Properties predicted by machine learning for possibly hypothetical materials (not first-principles results):

ML-r2SCAN+rVV10 run on Pm-3m FeNi3(100) on Fd-3m Ge(110), fit 2 (remark: this method failed a lab check) finished: work of separation = 3.35 J/m²
ML-r2SCAN+rVV10 run on monoclinic La2Sc4Tl2InTe3 (C2/m), neutral vacancy on the Te sublattice (V_Te), under tellurium-rich conditions finished: defect formation energy = 4.50 eV
ML-r2SCAN+rVV10 run on cubic Ba2MgWO6(111) on cubic GaAs(100), fit 2 (remark: this method failed a lab check) finished: work of separation = 1.13 J/m²
ML-r2SCAN and HSE06 run on rhombohedral Mg2AlSc3S8 (R-3m) finished: electronic permittivity = 5.42
ML-r2SCAN meta-GGA run on orthorhombic Sr2PdF6 (Cmce) finished: mean electron mass = 32 m_e
ML-r2SCAN meta-GGA run on crystalline Zn3Ru/ZrO2 gate stack, with 4.5 interfacial O atoms per nm² (remark: a learned potential made the glass; this method failed a lab check) finished: effective work function = 4.72 eV
ML-r2SCAN meta-GGA run on tetragonal Np2Ag (I4/mcm), (101) slab finished: surface energy = 1.12 J/m2
ML-r2SCAN+rVV10 with HSE06 band edges run on Fe(110) bonded to YOF(0001) (rhombohedral oxyfluoride type) finished: electron barrier = 2.73 eV
ML-HSE06 hybrid DFT run on monoclinic Al2Se5 (C2/m) finished: electronic permittivity = 7.55
ML-r2SCAN meta-GGA run on rhombohedral NaPO2NH (R-3) finished: mean electron mass = 0.53 m_e
an ML model of a dielectric-dependent hybrid + SOC run on Ca0.5Pb0.5HfO3/BaSnO3 heterojunction, coherently strained to (001)-oriented LaYO3 (remark: this method failed a lab check) finished: electron barrier from the first layer into the second = -2.84 eV
ML-r2SCAN meta-GGA run on alpha-IrSn4, neutral vacancy on the Ir sublattice (V_Ir), under iridium-rich conditions finished: defect formation energy = 2.58 eV
ML-r2SCAN meta-GGA run on FeCoB amorphous alloy (atomic ratio Fe:Co:B = 57:22:21) (remark: a learned potential made the glass) finished: density = 7.59 g/cm³
ML-HSE06 hybrid DFT run on tetragonal K2SrP4O12 (I-4), Rh replacing O (Rh_O) (remark: further charges may be stable) finished: transition level above valence band (0/-1) = 4.34 eV
ML-r2SCAN+U run on rhombohedral KTl2PuI6 (R3) finished: energy of formation = -1.21 eV/atom
ML-r2SCAN meta-GGA run on orthorhombic Ac2InS5 (Pbam), (100) slab finished: work function = 5.35 eV
ML-r2SCAN+rVV10 run on trigonal trinickel diselenide (P-3m1) finished: energy of formation = -0.20 eV/atom
ML-r2SCAN meta-GGA run on cubic Gd6Zn23 (Fm-3m) finished: bulk modulus = 81 GPa
ML-r2SCAN+U+rVV10 run on Mn3Al4Cu3Se12 (Aea2), (010) surface finished: ionization energy = 5.66 eV
ML-r2SCAN meta-GGA run on SbSr/ZrO2 gate stack (remark: a learned potential made the glass) finished: unrelaxed work of separation = 1.87 J/m²
ML-r2SCAN+rVV10 run on Co(0001) bonded to KBr(001) (rock salt type) (remark: this method failed a lab check) finished: work of separation = 0.45 J/m²
ML-HSE06 hybrid DFT run on SrTi4(NO4)6 (R-3) finished: estimated band gap = 4.34 eV
ML-r2SCAN+rVV10 with HSE06 band edges run on cubic Cd3BeSe4 (P-43m), Fe replacing Be (Fe_Be), growth conditions most conducive to defect formation (remark: further charges may be stable) finished: formation energy with Fermi level in mid gap = 0.11 eV
ML-r2SCAN with HSE06 band edges run on Zn4HfN4 (I213), Hf on N's site (remark: further charges may be stable) finished: transition level above valence band (+1/0) = 1.74 eV